Surrogate-model predictions

## HfO2 (Pca2_1), barium diffusing interstitially, polar orthorhombic, +2 charge state
ML-estimated r²SCAN results
migration barrier: 1.93 eV